Predictions of a model fitted to DFT for possibly hypothetical materials (not simulated directly):

Q: What does ML-r2SCAN meta-GGA give for a neutral In vacancy defect in In7OsAs8S32 [C2, No. 5] (In-rich)?
A: The defect formation enthalpy ΔHf is 2.8 eV.

Task: estimate the ML-r2SCAN+U result for Cs2UI2Br4 [I4/mmm, No. 139].
Answer: hole effective mass 7 m₀

Task: estimate the ML-r2SCAN+rVV10 with HSE06 band edges result for tetragonal Y2BiO2(001) on hexagonal ZnO(10-10) (remark: this method failed a lab check).
Answer: n-SBH -0.3 eV

Q: What does ML-HSE06 hybrid DFT give for Mg3B7S13F [R3c, No. 161]?
A: The predicted VBM–CBM gap is 3.7 eV.

Q: What does ML-revTPSS give for Mg4Rh7Sb6 [Im-3m]?
A: The E_form is -0.6 eV per atom.

Q: What does ML-r2SCAN meta-GGA give for the MoIrGa(110) surface [F-43m, No. 216]?
A: The specific surface energy is 2.5 J/m2.

Q: What does ML-r2SCAN meta-GGA give for Ni3Pt2CuIn2Sb [P-42m]?
A: The modulus of rigidity (G) is 38 GPa.

Task: estimate the ML-r2SCAN+rVV10 result for the La_Na + Na_La antisite pair in Na3LaAs2 [P-3m1, No. 164] (charge: 0).
Answer: antisite pair formation energy (nearby sites) 1.1 eV

Task: estimate the ML-r2SCAN+rVV10 result for amorphous Al56B44 oxynitride with 8% N (remark: a learned potential made the glass).
Answer: mass density (ρ) 2.7 g/cm^3

Task: estimate the ML-r2SCAN+rVV10 result for C6H12Al2Se4 [C2/m, No. 12].
Answer: conduction-band effective mass 1.1 m₀

Q: What does ML-r2SCANh give for FrY2(SeO3)4 [P-1, No. 2]?
A: The ε∞ is 3.0.

Q: What does ML-r2SCAN+rVV10 give for cubic BN(110) on trigonal GeO2(10-10) (remark: this method failed a lab check)?
A: The work of separation W_sep is 2.0 J/m2.